Estimates, from a fitted model

# ML-estimated band gap [eV]; ML-estimated highest Raman-active frequency [cm-1]; ML-estimated mean atomic volume [Å^3]; ML-estimated optical dielectric constant
Eu₃K₂O₈Si₂ is 2.59 767 15.31 3.25
Cs₃Cd₂Cl₂.₁Br₄.₉ is 4.03 225 34.2 3.08
Ru₀.₉Pd₀.₁S₂ is 1.17 462 14.96 14.0
Ca₀.₄₅Sr₁.₅₅ZnWO₆ is 3.63 853 12.41 4.22
AgHfNd₂Se₇Yb is 1.11 236 24.8 8.3
Na₃MoCl₀.₉Br₀.₁O₄ is 4.63 912 16.89 2.62
V₂.₉₄Ni₀.₀₆S₄ is 0.31 402 15.94 15.3
MoS₀.₉₃Se₁.₀₇ is 1.67 440 18.90 13.1
AlCl₃O₉ is 7.41 1127 14.04 2.71
I₄InO₁₁SbSr is 3.29 761 16.99 4.02
AlBaF₂LaO₃ is 6.15 765 14.73 3.18
LiCa3SbO6 is 4.73 734 12.40 3.33
ErNi₀.₉₆Ge₀.₁Sb₀.₉ is 0.18 202 20.4 16.3
Rb₂Pt₀.₉Pd₀.₁Cl₄ is 1.98 334 31.7 2.64
Ba₂CI₃LiN₂ is 3.65 1501 27.7 3.86
Cl₈Ta₃ is 1.24 420 22.9 5.8
Mg₃Na₂S₈Si₂ is 4.11 550 21.0 4.21
ordered KSe₀.₅S₁.₅ is 2.27 440 28.9 3.99
As₂PdRb₂Se₆ is 1.36 299 29.4 6.7
BeZn₂Se₁.₅S₁.₅ is 3.70 539 19.22 5.5
EuO₆TaTe is 3.13 865 14.01 4.33
As₀.₂P₀.₈ is 0.28 473 20.0 11.1
Si0.7Sn0.3 is 0.77 470 23.7 14.1
orthorhombic La₅As₂S₈.₉Se₀.₁Cl₃ [Pbcm] is 2.80 389 24.7 5.7